Surrogate-model predictions

## film of Nb$_{5}$Ge$_{3}$(110) on Cs$_{2}$PbCl$_{6}$(110)
estimated r2SCAN+rVV10 results
remark: this method failed a lab check: work of separation
work of separation: 2.25 J/m²

## P6/mmm MgB2(10-10) on Immm Nb3B4(001)
estimated r2SCAN+rVV10 results
work of separation: 5.12 J/m²

## Fd-3m HfMo2(111) on I4/mcm Hf2Ge(112)
estimated r2SCAN+rVV10 results
work of separation: 5.43 J/m²

## film of TiSi$_{2}$(021) [Cmcm] on CoGa(110)
estimated r2SCAN+rVV10 results
work of separation: 2.77 J/m²